# Predictions of a model fitted to DFT

amorphous Ta56Te44 oxide was studied in ML-r2SCAN+rVV10 (remark: a learned potential made the glass), where its formation energy per atom equals -2.25 eV atom⁻¹.

a-Ti68Al20Ta12 was studied in ML-r²SCAN (remark: a learned potential made the glass), where its formation energy per atom equals -0.05 eV atom⁻¹.

Within ML-r2SCAN+rVV10, non-crystalline Se60Te27Ge8P5 (remark: a learned potential made the glass) is found to have a formation energy per atom of 0.02 eV atom⁻¹.

Within ML-r2SCAN+rVV10, amorphous Hf61La39 oxynitride with 35% N (remark: a learned potential made the glass) is found to have a formation energy per atom of -3.00 eV atom⁻¹.

Within ML-r2SCAN+rVV10, non-crystalline In2O3-Al2O3-WO3 (molar ratio 68.5:11.7:19.8) (remark: a learned potential made the glass) is found to have a formation energy per atom of -2.03 eV atom⁻¹.

Within ML-r2SCAN+rVV10, non-crystalline ZnO-HfO2-SnO2-SiO2 (molar ratio 39:24:24:13) (remark: a learned potential made the glass) is found to have a formation energy per atom of -2.40 eV atom⁻¹.

non-crystalline Zr0.66Hf0.34O1.06N0.62 was studied in ML-r2SCAN+rVV10 (remark: a learned potential made the glass), where its formation energy per atom equals -2.90 eV atom⁻¹.

Within ML-r2SCAN+rVV10, non-crystalline In2O3-Ga2O3-TiO2-HfO2 (molar ratio 44.5:23.5:25.2:6.7) (remark: a learned potential made the glass) is found to have a formation energy per atom of -2.18 eV atom⁻¹.

Within ML-r2SCAN+rVV10, amorphous Hf39Si26Nb21Zn14 oxide (remark: a learned potential made the glass) is found to have a formation energy per atom of -3.10 eV atom⁻¹.

Within ML-r2SCAN+rVV10, amorphous Zr61Sr15Si12Al12 oxynitride with 48% N (remark: a learned potential made the glass) is found to have a formation energy per atom of -2.50 eV atom⁻¹.

non-crystalline P2O5-ZrO2-La2O3-WO3 (molar ratio 24.1:45.4:17.7:12.8) was studied in ML-r2SCAN+rVV10 (remark: a learned potential made the glass), where its formation energy per atom equals -3.17 eV atom⁻¹.

non-crystalline Te52As31Sb17 was studied in ML-r2SCAN+rVV10 (remark: a learned potential made the glass), where its formation energy per atom equals 0.08 eV atom⁻¹.

amorphous Zr82H4N8O6 at 1.472 g/cm³ was studied in ML-r2SCAN+rVV10 (remark: a learned potential made the glass), where its formation energy per atom equals -0.50 eV atom⁻¹.

Within ML-r2SCAN+rVV10, non-crystalline Ge0.57B0.43O0.52N0.84 (remark: a learned potential made the glass) is found to have a formation energy per atom of -1.03 eV atom⁻¹.

amorphous Ta64Al33Ca3 oxynitride with 31% N was studied in ML-r2SCAN+rVV10 (remark: a learned potential made the glass), where its formation energy per atom equals -2.49 eV atom⁻¹.

Within ML-r2SCAN+rVV10, non-crystalline Se37As33Ag30 (remark: a learned potential made the glass) is found to have a formation energy per atom of 0.01 eV atom⁻¹.

Within ML-r²SCAN, amorphous Co55B31Si14 (remark: a learned potential made the glass) is found to have a formation energy per atom of -0.10 eV atom⁻¹.

a-Co65B24Hf11 was studied in ML-r²SCAN (remark: a learned potential made the glass), where its formation energy per atom equals -0.11 eV atom⁻¹.

amorphous Hf86Sr14 oxide was studied in ML-r2SCAN+rVV10 (remark: a learned potential made the glass), where its formation energy per atom equals -3.70 eV atom⁻¹.

Within ML-r2SCAN+rVV10, amorphous Te36Ti27Al23Co14 oxide (remark: a learned potential made the glass) is found to have a formation energy per atom of -2.23 eV atom⁻¹.

amorphous Hf52Ba40Ag8 oxide was studied in ML-r2SCAN+rVV10 (remark: a learned potential made the glass), where its formation energy per atom equals -3.39 eV atom⁻¹.

Within ML-r2SCAN+rVV10, non-crystalline Zr45H27B20C8 (density 2.205 g/cm³) (remark: a learned potential made the glass) is found to have a formation energy per atom of -0.40 eV atom⁻¹.

non-crystalline B78Te11Nb11 was studied in ML-r²SCAN (remark: a learned potential made the glass), where its formation energy per atom equals 0.01 eV atom⁻¹.

non-crystalline In2O3-SiO2 (molar ratio 37.9:62.1) was studied in ML-r2SCAN+rVV10 (remark: a learned potential made the glass), where its formation energy per atom equals -2.34 eV atom⁻¹.